Machine-learning estimates, not calculations

hexagonal BeO (11-20) covered by orthorhombic SrSn (001)
functional: surrogate r2SCAN+rVV10
remark: this method failed a lab check: work of separation
work of separation: 0.4 J/m²

Nb (110) deposited on Ca-terminated orthorhombic perovskite-structured CaZrO3 (010)
functional: surrogate r2SCAN+rVV10
remark: this method failed a lab check: a work of adhesion's change between two substrates
work of separation: 1.4 J/m²

bct In (101) covered by cubic Ni3Ge (111)
functional: surrogate r2SCAN+rVV10
work of separation: 2.2 J/m²

Ir(111) on PtSi(210) (MnP structure)
functional: surrogate r2SCAN+rVV10
remark: this method has passed no lab check, and failed one on pairs that react
work of separation: 3.6 J/m²

Sb (0001) deposited on rutile-structured ZnF2 (110)
functional: surrogate r2SCAN+rVV10
remark: this method failed a lab check: a work of adhesion's change between two substrates
work of separation: 0.3 J/m²

rhombohedral NaBiO3 (0001) covered by palmierite-type Sr3V2O8 (0001)
functional: surrogate r2SCAN+rVV10
work of separation: 1.3 J/m²

Ba (110) deposited on rhombohedral perovskite-structured LaAlO3 (10−10)
functional: surrogate r2SCAN+rVV10
remark: this method failed a lab check: a work of adhesion's change between two substrates
work of separation: 0.9 J/m²

monoclinic ZnSiO3 (100) covered by monoclinic NbSb2 (10-1)
functional: surrogate r2SCAN+rVV10
remark: this method failed a lab check: work of separation
work of separation: 0.6 J/m²

Sc (0001) deposited on TiO2-terminated cubic perovskite-structured BaTiO3 (001)
functional: surrogate r2SCAN+rVV10
remark: this method failed a lab check: a work of adhesion's change between two substrates
work of separation: 3.2 J/m²

tetragonal SnO (001) covered by cubic LiBr (110)
functional: surrogate r2SCAN+rVV10
work of separation: 0.3 J/m²

Fm-3m PtSn2(111) on Fm-3m ScAs(100)
functional: surrogate r2SCAN+rVV10
work of separation: 0.9 J/m²

orthorhombic NiSi (011) covered by hexagonal Be (0001)
functional: surrogate r2SCAN+rVV10
work of separation: 2.6 J/m²

I4/mmm TiAl3(101) on Pnma Mg2SiO4(100)
functional: surrogate r2SCAN+rVV10
remark: this method failed a lab check: work of separation
work of separation: 1.3 J/m²

1T-PtTe2 (0001) covered by cubic TiW (111) [bcc (111)]
functional: surrogate r2SCAN+rVV10
work of separation: 2.8 J/m²

3C-Ag (111) covered by ζ-Fe2N-type V2C (010)
functional: surrogate r2SCAN+rVV10
work of separation: 2.5 J/m²

cubic SrMg (110) covered by cubic LuPd (111)
functional: surrogate r2SCAN+rVV10
work of separation: 1.9 J/m²

Fddd TiSi2(111) on P4/mcc NbTe4(100)
functional: surrogate r2SCAN+rVV10
work of separation: 0.6 J/m²

Pb (111) deposited on aluminium diboride-structured YB2 (10−11)
functional: surrogate r2SCAN+rVV10
remark: this method has passed no lab check, and failed one on pairs that react
work of separation: 1.6 J/m²

P4/mbm V3B2(201) on Pnma LaInO3(001)
functional: surrogate r2SCAN+rVV10
remark: this method failed a lab check: work of separation
work of separation: 3.3 J/m²

orthorhombic YGe3 (001) covered by hexagonal WN (10-10)
functional: surrogate r2SCAN+rVV10
work of separation: 1.4 J/m²

P4/nmm ZrSiS(001) on I-42d SiO2(110)
functional: surrogate r2SCAN+rVV10
remark: this method failed a lab check: work of separation
work of separation: 1.4 J/m²

half-Heusler YNiSb (110) covered by MgCu2-type YPt2 (110)
functional: surrogate r2SCAN+rVV10
remark: this method failed a lab check: work of separation
work of separation: 2.6 J/m²

rhombohedral YI3 (0001) covered by scheelite-type CaWO4 (112)
functional: surrogate r2SCAN+rVV10
work of separation: 0.2 J/m²

P63/mmc Ru(10-10) on Fm-3m Ag(100)
functional: surrogate r2SCAN+rVV10
work of separation: 3 J/m²

rhombohedral La4Ti3O12 (01-12) covered by TiO2 (101) (P4_2/mnm)
functional: surrogate r2SCAN+rVV10
work of separation: 1.5 J/m²

Pb(001) on Si2N2O(110) (sinoite structure)
functional: surrogate r2SCAN+rVV10
remark: this method failed its lab check
work of separation: 0.8 J/m²

Pm-3m TiRe(111) on Pnnm CuSe2(010)
functional: surrogate r2SCAN+rVV10
work of separation: 4.1 J/m²

I4/mmm NbPd3(001) on Pnma BiCuS2(001)
functional: surrogate r2SCAN+rVV10
remark: this method failed a lab check: work of separation
work of separation: 2.2 J/m²

defect chalcopyrite ZnIn2Se4 (001) covered by oP10-CrB4 (100)
functional: surrogate r2SCAN+rVV10
remark: this method failed a lab check: work of separation
work of separation: 2.6 J/m²

hexagonal MgTe (10-10) covered by trigonal MgBe2N2 (0001)
functional: surrogate r2SCAN+rVV10
work of separation: 0.4 J/m²

Pm-3m BaNbO3(100) on Fm-3m CsF(100)
functional: surrogate r2SCAN+rVV10
remark: this method failed a lab check: work of separation
work of separation: 1.7 J/m²

hexagonal Ti (10-10) covered by orthorhombic Pd2B (010)
functional: surrogate r2SCAN+rVV10
work of separation: 4.2 J/m²